Estimated by a model fitted to DFT

| Compound | Symmetry | Case | Functional | Remark | Result |
|---|---|---|---|---|---|
| monoclinic HfO2 | - | nearest-neighbor pair of lithium substituting for hafnium and fluorine substituting for oxygen | estimated HSE06 | shallow levels aren't counted | thermodynamic charge transition level (+2/+1) from the valence band 0.28 eV |
| baddeleyite (ZrO2) | - | titanium on the zirconium site paired with titanium replacing a zirconium atom | ML-HSE06 | - | binding energy, neutral complex from neutral partners 0.11 eV |
| alpha-Al2O3 | R-3c | Ga replacing an Al atom next to a Lu atom occupying an Al site | estimated HSE06 | - | binding energy for E_F pinned at the valence band's top -0.09 eV |
| β-Ga2O3 | - | +2 state of Sr_i | ML-r2SCAN | - | migration barrier 0.87 eV |
| wurtzite AlN | - | complex of Mg on the Al sublattice and one Na atom in an interstitial position at nearest-neighbour separation | ML-estimated HSE06 | - | binding energy for all-neutral constituents 5.7 eV |
| diamond cubic Si | - | interstitial Be next to interstitial Cl | ML-HSE06 | - | Fermi-level-dependent binding energy at the conduction band's bottom 1.14 eV |
| 4H-SiC | P63mc | nearest-neighbor pair of a Mg_Si substitution and a K_Si substitution | estimated HSE06 | shallow levels aren't counted | -4/-5 level below the conduction band minimum 0.18 eV |